# Output of a DFT surrogate (not simulated directly)

amorphous lutetium gallium zirconium oxide (Lu0.71Ga0.24Zr0.05O1.525) was studied in ML-DFT-r2SCAN (remark: a learned potential made the glass), where its DC dielectric constant equals 15.
Within ML-DFT-r2SCAN, amorphous phosphorus silicon hafnium oxide (P0.55Si0.34Hf0.11O2.275) (remark: a learned potential made the glass) is found to have a DC dielectric constant of 5.1.
a-B16.9Si16.2Zr5.4O47.3N14.1 was studied in ML-DFT-r2SCAN (remark: a learned potential made the glass), where its DC dielectric constant equals 6.0.
a-Hf33.4Al6.8O25.1N34.7 was studied in ML-DFT-r2SCAN (remark: a learned potential made the glass), where its DC dielectric constant equals 23.
a-Si-B-O (cation ratio Si:B = 84:16) was studied in ML-DFT-r2SCAN (remark: a learned potential made the glass), where its DC dielectric constant equals 3.7.
Within ML-DFT-r2SCAN, a-(Bi0.79Y0.13Al0.08)2O3 (remark: a learned potential made the glass) is found to have a DC dielectric constant of 23.
amorphous indium aluminum tin oxide (In0.74Al0.15Sn0.11O1.555) was studied in ML-DFT-r2SCAN (remark: a learned potential made the glass), where its DC dielectric constant equals 15.
Within ML-DFT-r2SCAN, a-Si28.7B7.6O53.5N10.2 (remark: a learned potential made the glass) is found to have a DC dielectric constant of 4.2.
a-La17.4Hf12.2Y10.9O44.6N14.9 was studied in ML-DFT-r2SCAN (remark: a learned potential made the glass), where its DC dielectric constant equals 23.
Within ML-DFT-r2SCAN, a-Hf17.2Si10.5Al9.7O48.2N14.4 (remark: a learned potential made the glass) is found to have a DC dielectric constant of 13.
Within ML-DFT-r2SCAN, amorphous boron silicon zirconium oxide (B0.48Si0.42Zr0.1O1.76) (remark: a learned potential made the glass) is found to have a DC dielectric constant of 4.5.
amorphous silicon hafnium boron oxide (Si0.68Hf0.23B0.09O1.955) was studied in ML-DFT-r2SCAN (remark: a learned potential made the glass), where its DC dielectric constant equals 5.7.
Within ML-DFT-r2SCAN, amorphous Zr26As37Te27Se10 (remark: a learned potential made the glass) is found to have a DC dielectric constant of 22.
Within ML-DFT-r2SCAN, amorphous Sb42Sn33In25 oxide (remark: a learned potential made the glass) is found to have a DC dielectric constant of 15.
Within ML-DFT-r2SCAN, a-Se-Te-Si-As (24 at.% Te, 16 at.% Si and 9 at.% As, balance Se) (remark: a learned potential made the glass) is found to have a DC dielectric constant of 11.
Within ML-DFT-r2SCAN, amorphous zirconium tantalum lanthanum oxide (Zr0.56Ta0.27La0.17O2.05) (remark: a learned potential made the glass) is found to have a DC dielectric constant of 23.
Within ML-DFT-r2SCAN, amorphous silicon boron aluminum oxide (Si0.4B0.31Al0.29O1.7) (remark: a learned potential made the glass) is found to have a DC dielectric constant of 4.5.
Within ML-DFT-r2SCAN, amorphous C63N37 oxynitride with 11% N (remark: a learned potential made the glass) is found to have a DC dielectric constant of 5.7.
amorphous tantalum aluminum oxide (Ta0.74Al0.26O2.24) was studied in ML-DFT-r2SCAN (remark: a learned potential made the glass), where its DC dielectric constant equals 15.
a-Se-Zr-As-K (31 at.% Zr, 21 at.% As and 14 at.% K, balance Se) was studied in ML-DFT-r2SCAN (remark: a learned potential made the glass), where its DC dielectric constant equals 18.
Within ML-DFT-r2SCAN, amorphous Zr52Ta25Al23 oxide (remark: a learned potential made the glass) is found to have a DC dielectric constant of 19.
amorphous aluminum magnesium oxide (Al0.72Mg0.28O1.36) was studied in ML-DFT-r2SCAN (remark: a learned potential made the glass), where its DC dielectric constant equals 9.
amorphous aluminum hafnium zirconium oxide (Al0.48Hf0.41Zr0.11O1.76) was studied in ML-DFT-r2SCAN (remark: a learned potential made the glass), where its DC dielectric constant equals 15.
amorphous indium magnesium germanium niobium oxide (In0.58Mg0.26Ge0.11Nb0.05O1.475) was studied in ML-DFT-r2SCAN (remark: a learned potential made the glass), where its DC dielectric constant equals 15.
amorphous B87Hf8Si5 oxide was studied in ML-DFT-r2SCAN (remark: a learned potential made the glass), where its DC dielectric constant equals 4.3.
amorphous Pt90Nb10 oxide was studied in ML-DFT-r2SCAN (remark: a learned potential made the glass), where its DC dielectric constant equals 14.
Within ML-DFT-r2SCAN, amorphous aluminum zirconium oxide (Al0.65Zr0.35O1.675) (remark: a learned potential made the glass) is found to have a DC dielectric constant of 14.
a-Ge-Se-Ga (35 at.% Se and 30 at.% Ga, balance Ge) was studied in ML-DFT-r2SCAN (remark: a learned potential made the glass), where its DC dielectric constant equals 17.
Within ML-DFT-r2SCAN, amorphous Zr72Si28 oxynitride with 13% N (remark: a learned potential made the glass) is found to have a DC dielectric constant of 18.
Within ML-DFT-r2SCAN, amorphous zinc indium germanium oxide (Zn0.49In0.28Ge0.23O1.37) (remark: a learned potential made the glass) is found to have a DC dielectric constant of 13.
Within ML-DFT-r2SCAN, amorphous zirconium hafnium aluminum silicon oxide (Zr0.4Hf0.34Al0.13Si0.13O1.935) (remark: a learned potential made the glass) is found to have a DC dielectric constant of 17.
amorphous Sn55In30Ge15 oxide was studied in ML-DFT-r2SCAN (remark: a learned potential made the glass), where its DC dielectric constant equals 14.